Estimates, from a fitted model

# ML-estimated C12 [GPa]; ML-estimated Debye θ [kelvin]; ML-estimated heat of formation [eV/at.]; ML-estimated melting point [K]
Eu0.9Gd0.1O0.96 46.3 340 -3.18 2300
GaCu3 117 317 -0.13 1100
AsO 13.6 219 -1.04 640
Ga0.98Fe1.02O3 167 582 -1.96 1700
EuTm 16.7 132 -0.05 1300
CrRhNi 168 435 -0.07 1600
K9CoW7 18.4 139 0.30 960
NdNi0.3Bi1.7 49.4 174 -0.79 1400
SrCr4Pt8 122 294 -0.40 1800
Au0.98Ag0.02 159 165 0.02 1300
YN2B2C 121 645 -1.04 1900
Mg0.76Cu0.24O 102 728 -2.54 2200
LaTiHO4 102 439 -3.06 1500
Sr(HO)2 (P-3m1) 29.0 335 -2.01 1000
Lu3Cd6P7 46.5 269 -0.72 1400
KZrCl5 8.8 175 -2.17 730
Ag0.99Au0.01 92 224 0.00 1200
W3As0.06Ge0.94 169 386 0.01 2400
MoRhPd 196 403 -0.15 1800
Fe2.925Ca0.081Ni0.0014Mg0.0676Al1.9Si3O12 111 714 -2.76 1700
RbBaF3 22.0 245 -3.64 1300